Estimates for ideal, clean interfaces

ML-r2SCAN+rVV10 run on InPO4(011) [Cmcm] deposited on BaCO3(101) [Pnma] finished: work of separation = 1.25 J/m²
ML-r2SCAN+rVV10 run on P4/nmm Ta2Se(001) on P42/mmc PtS(101) (remark: this method failed a lab check: work of separation) finished: work of separation = 0.72 J/m²
ML-r2SCAN+rVV10 run on Nb4O5(100) [P4_2/nmc] deposited on TiRu(110) [Pm-3m] finished: work of separation = 3.51 J/m²
ML-r2SCAN+rVV10 run on Mg(10-11) [P6_3/mmc] deposited on SnSe(111) [Cmcm] (remark: this method failed a lab check: work of separation) finished: work of separation = 1.29 J/m²
ML-r2SCAN+rVV10 run on SrTa2O6(100) [Pnma] deposited on SrO(100) [Fm-3m] finished: work of separation = 0.85 J/m²
ML-r2SCAN+rVV10 run on Pd2B(010) [Pnnm] deposited on TeO3(10-11) [R-3c] (remark: this method failed a lab check: work of separation) finished: work of separation = 3.78 J/m²
ML-r2SCAN+rVV10 run on Sn(100)/B-terminated TiB2(0001) (aluminium diboride type) (remark: this method has passed no lab check, and failed one on pairs that react) finished: work of separation = 2.24 J/m²
ML-r2SCAN+rVV10 run on Cs(110) [Im-3m] deposited on Sb(0001) [R-3m] finished: work of separation = 0.54 J/m²
ML-r2SCAN+rVV10 run on BeS(111)B [F-43m] deposited on KDyS2(0001) [R-3m] finished: work of separation = 0.38 J/m²
ML-r2SCAN+rVV10 run on Ti8C5(01-12) [R-3m] deposited on Na(100) [Im-3m] finished: work of separation = 0.85 J/m²
ML-r2SCAN+rVV10 run on P63/mcm Hf5Si3(10-10) on P63/mmc Nb2GaC(0001) finished: work of separation = 4.73 J/m²
ML-r2SCAN+rVV10 run on Pd2B(010) [Pnnm] deposited on BeO(11-20) [P6_3mc] (remark: this method failed a lab check: work of separation) finished: work of separation = 0.81 J/m²